These calculated values have been blurred a little, so none is exact.

The table lists the approximate DFT (r2SCAN) change in band lineup (AlN minus GaN) for interfacial B occupying Al or Ga lattice sites in the AlN/GaN(0001) heterostructure (0.71×10¹⁴ cm⁻²) as 0.04 eV.
Next is the InAs/GaSb(001) heterostructure with an interfacial Sb atom replaced by P (0.66×10¹⁴ cm⁻²), where approximate DFT (r2SCAN) puts the change in band lineup (InAs minus GaSb) at 0.02 eV.
The approximate hybrid DFT (HSE06) band line-up shift (GaAs minus Ge) for O in an interfacial interstitial site of the GaAs/Ge(001) heterostructure (1.55×10¹⁴ cm⁻²) (remark: a nearly equal site gives another shift) is about 0.08 eV.
Density functional theory with approximate hybrid DFT (HSE06) puts the change in band lineup (In₀.₅Al₀.₅As minus In₀.₅Ga₀.₅As) for the In₀.₅Al₀.₅As/In₀.₅Ga₀.₅As(001) heterostructure with an interfacial As atom replaced by Bi (1.44×10¹⁴ cm⁻²) at 0.0 eV.
Applied to interfacial In occupying Al or Ga lattice sites in the Al₀.₅Ga₀.₅As/GaAs(001) heterostructure (1.56×10¹⁴ cm⁻²), approximate hybrid DFT (HSE06) gives the change in band lineup (Al₀.₅Ga₀.₅As minus GaAs) as 0.00 eV.
With exchange and correlation described by approximate DFT (r2SCAN), the change in band lineup (Al₀.₂₅Ga₀.₇₅N minus GaN) for the Al₀.₂₅Ga₀.₇₅N/GaN(0001) heterostructure with an interfacial N atom replaced by As (0.71×10¹⁴ cm⁻²) is -0.1 eV.
System: the Al₀.₅Ga₀.₅As/GaAs(001) heterostructure with an interfacial As atom replaced by Bi (0.78×10¹⁴ cm⁻²); functional: approximate DFT (r2SCAN); change in band lineup (Al₀.₅Ga₀.₅As minus GaAs): 0.00 eV.
In approximate DFT (r2SCAN), the change in band lineup (Al₀.₅Ga₀.₅As minus GaAs) associated with Sc in place of Al or Ga at the interface of Al0.5Ga0.5As on GaAs(001) (0.78×10¹⁴ per cm²) is -0.01 eV.
